Task: estimate the ML-r2SCAN+rVV10 result for Sc₄N₂S₃ in Pnna.
Answer: effective mass (holes) 0.76 m0

Task: estimate the ML-r2SCAN+rVV10 result for Rb₈BaGe₂Bi₄S₁₅ in Pbca.
Answer: effective mass (holes) 6.6 m0

Q: What does ML-DFT (r2SCAN) give for Li₄MgNb₄ZnO₁₄ in P1̄?
A: The effective mass (holes) is 5.1 m0.

Q: What does ML-DFT (r2SCAN) give for BaSbO₂F in P4/nmm?
A: The effective mass (holes) is 0.63 m0.

Task: estimate the ML-DFT (r2SCAN) result for LiHgRhF₆ in P3̄1c.
Answer: effective mass (holes) 9.8 m0

Task: estimate the ML-r2SCAN+rVV10 result for CH₇NO in Pbca.
Answer: effective mass (holes) 8.3 m0

Q: What does ML-DFT (r2SCAN) give for BaCa₃Hf₄O₁₂ in Pm?
A: The effective mass (holes) is 3.03 m0.

Task: estimate the ML-DFT (r2SCAN) result for KTaO₂(IO₃)₂ in P2₁/c.
Answer: effective mass (holes) 5.1 m0